ML-r²SCAN+rVV10 predicts that a (021)-oriented surface of cesium fluorosilicate (Cs<sub>2</sub>SiF<sub>6</sub>) (space group No. 15) has an ionization energy of 7.55 eV. ML-r²SCAN+U gives Ga1 Li4 O6 Rh1 (space group No. 5) an ω<sub>p</sub> of 0.68 eV. an ML model of a learned potential predicts that amorphous Ge32Si11Se18S39 has a mass density ρ<sub>m</sub> of 3.27 g/cm³. ML-HSE06 hybrid DFT predicts that C1 N1 Re3 (space group No. 164) has an estimated band-gap energy of 0.00 eV. ML-r²SCAN+rVV10 predicts that B3 Br21 Sc4 Tb10 (space group No. 13) has an ω<sub>p</sub> of 0.98 eV. ML-r²SCAN+rVV10 predicts that non-crystalline (SiO<sub>2</sub>)<sub>0.881</sub>(HfO<sub>2</sub>)<sub>0.083</sub>(Y<sub>2</sub>O<sub>3</sub>)<sub>0.036</sub> (remark: a learned potential made the glass) has a material density of 2.87 g/cm³. ML-r2SCAN meta-GGA predicts that non-crystalline (TiO<sub>2</sub>)<sub>0.783</sub>(GeO<sub>2</sub>)<sub>0.159</sub>(Nb<sub>2</sub>O<sub>5</sub>)<sub>0.058</sub> (remark: a learned potential made the glass) has a static k value of 24.1. ML-r2SCAN meta-GGA gives amorphous SiO<sub>2</sub> with a crystalline MgTiN<sub>2</sub> overlayer (remark: a learned potential made the glass) an ideal work of separation with unrelaxed surfaces of 1.17 J/m2. ML-r2SCAN meta-GGA predicts that α-sodium disilicate has a m<sub>e</sub>* of 0.49 m0. ML-r²SCAN+rVV10 predicts that Co1 Ta1 Te2 (space group No. 64) has an ω<sub>p</sub> of 1.56 eV. ML-r²SCAN+rVV10 with HSE06 band edges predicts that monolayer InSe/PdTe<sub>2</sub> (remark: this method failed a lab check) has an n-type Schottky barrier height of 0.66 eV. ML-r²SCAN+rVV10 gives Zn2InAsTe2 (space group P3m1) a hole mass of 0.46 m0. ML-r2SCAN meta-GGA predicts that Eu3 O1 Si1 (space group No. 221) has a shear modulus μ of 42.0 GPa. ML-r²SCAN+rVV10 predicts that InFeSeTe2 (space group Cmc21) has a m<sub>e</sub>* of 3.3 m0. ML-r2SCAN meta-GGA predicts that La in dilute solid solution in titanium (Ti) (space group No. 194) has a solution energy referenced to the solute's elemental chemical potential of 1.86 eV. ML-r2SCAN meta-GGA predicts that Ge in dilute solid solution in tin (Sn) (space group No. 227) has a solution energy referenced to the solute's elemental chemical potential of 0.32 eV. ML-HSE06 hybrid DFT gives Li2 Na3 O5 Sb1 (space group No. 12) an estimated band-gap energy of 4.29 eV. ML-r2SCAN meta-GGA predicts that the (103) surface of SrCuN (space group Pnma) has a surface energy γ of 0.91 J/m2. an ML model of a dielectric-dependent hybrid+SOC gives the SrTiO<sub>3</sub>/LaGa<sub>0.5</sub>Sc<sub>0.5</sub>O<sub>3</sub> heterojunction, strained to SrTiO<sub>3</sub> (001) (remark: this method failed a lab check) a VBO (first layer − the second layer) of 0.35 eV. ML-r2SCAN meta-GGA gives B6 Cr1 Mg3 Pt9 Rh7 (space group No. 156) an estimated band-gap energy of 0.00 eV. ML-r²SCAN+rVV10 predicts that BL Mn<sub>2</sub>SbTe<sub>2</sub> (remark: this method failed a lab check) has a work of separation of 0.441 J/m2. ML-r²SCAN+rVV10 gives the orthorhombic TiGe<sub>2</sub>(010)/orthorhombic Ba<sub>2</sub>ZnAs<sub>2</sub>(010) interface, fit 2 (remark: this method failed a lab check) a work of separation of 0.85 J/m2. ML-r2SCAN meta-GGA predicts that B1 S8 Ta4 (space group No. 216) has an E<sub>f</sub> of -1.08 eV/atom. ML-r2SCAN meta-GGA predicts that non-crystalline (Ga<sub>2</sub>O<sub>3</sub>)<sub>0.58</sub>(SrO)<sub>0.319</sub>(Ta<sub>2</sub>O<sub>5</sub>)<sub>0.101</sub> (remark: a learned potential made the glass) has a formation energy of -2.53 eV/atom.